Estimates, from a fitted model

Each compound, then its ML-estimated Debye temperature [K]
AlOs4Si12 is 487
Sr2Ni3As2O2 is 276
CaTi2Pd1.5Pt0.5 is 256
La3Ru4Zn13 is 292
AsRu2 is 330
Sc6FeS2 is 363
Te0.65Sb4S12.35Cu12 is 199
LaNi2P0.8Ge1.2 is 350
ErTiNb is 221
La0.9Y0.1VFeSe0.85 is 281
Zr3C2Ge is 560
EuAs12Ru4 is 337
MgGaP is 371
MgTi2C (P6_3/mmc) is 556
Ni0.3As0.7 is 345
Cs3TlAu5 is 108
Ir0.469Os0.201S2 is 344
Mo3As is 398
YCuBi2 is 174
Ag3Sr2SbO6 (C2/m) is 279
LaSb12Ir4 is 255
HfZrTa is 163
NdNi4Ag is 323
K2As3 is 198